Machine-learning estimates, not calculations

compound  method  remark  work of separation [J/m²]
α-MoB-structured WB(112)/Sc(0001) interface  ML-estimated r²SCAN+rVV10  this method has passed no lab check, and failed one on pairs that react  4.1
Cmcm NiB(010) on F-43m GaN(110)  ML-estimated r²SCAN+rVV10  this method failed a lab check: work of separation  1.5
N-terminated ε-Fe2N-structured Ta₂N(−12−11)/V(110) interface  ML-estimated r²SCAN+rVV10  this method has passed no lab check, and failed one on pairs that react  4.7
cubic Nb₃Pt(100) covered by rhombohedral Y₂C(10-14)  ML-estimated r²SCAN+rVV10  -  3
cubic YPd₃(100) covered by monoclinic Ir₄Si₅(001)  ML-estimated r²SCAN+rVV10  -  4.2
cubic BP(100) covered by rhombohedral Tl₂O(0001)  ML-estimated r²SCAN+rVV10  -  0.5
layered antiperovskite Na₄OI₂(001) covered by fcc Pb(111)  ML-estimated r²SCAN+rVV10  this method failed a lab check: work of separation  0.3
hexagonal Ti(10-11) covered by hexagonal Tc(10-10)  ML-estimated r²SCAN+rVV10  -  5.3
monoclinic YTaO₄(010) covered by hexagonal CdS(10-10)  ML-estimated r²SCAN+rVV10  -  0.6
cubic SrPd₂(111) covered by rock-salt InTe(111)  ML-estimated r²SCAN+rVV10  -  1.7
tetragonal InBi(001) covered by fcc Au(110)  ML-estimated r²SCAN+rVV10  -  1.3
tetragonal RbAgO(101) covered by α2-Ti₃Al(0001)  ML-estimated r²SCAN+rVV10  this method failed a lab check: work of separation  0.8
rhombohedral YOF(0001) covered by tetragonal Ta₂Si(112)  ML-estimated r²SCAN+rVV10  this method failed a lab check: work of separation  0.8
tetragonal BaTiO₃(110) covered by hexagonal NbN(10-11)  ML-estimated r²SCAN+rVV10  this method failed a lab check: work of separation  2.2
hexagonal LiO(0001) covered by trigonal Rb₂PtC₂(11-20)  ML-estimated r²SCAN+rVV10  -  0.9
tetragonal Co₂B(211) covered by cubic NiAl(110)  ML-estimated r²SCAN+rVV10  -  4.1
monoclinic As₂Te₃(001) covered by hexagonal Ni₃N(11-21)  ML-estimated r²SCAN+rVV10  this method failed a lab check: work of separation  1.9
CsCl-type LiTl(100) covered by hexagonal YB₂(10-11)  ML-estimated r²SCAN+rVV10  -  1.7
Sc(0001) on B-ended ReB2(0001) (rhenium diboride structure)  ML-estimated r²SCAN+rVV10  this method has passed no lab check, and failed one on pairs that react  5.1
cubic CoAl(110) covered by β-W(110)  ML-estimated r²SCAN+rVV10  -  4.6
chalcopyrite AgGaTe₂(110) covered by monoclinic As₂Te₃(201)  ML-estimated r²SCAN+rVV10  -  0.2
tetragonal Mo₂B(101) covered by orthorhombic ScGe(111)  ML-estimated r²SCAN+rVV10  -  3.5
monoclinic Y₂SiO₅(11-1) covered by TiSi2-type RuAl₂(001)  ML-estimated r²SCAN+rVV10  -  1.4
orthorhombic InI(010) covered by antifluorite Ir₂P(111)  ML-estimated r²SCAN+rVV10  this method failed a lab check: work of separation  1.2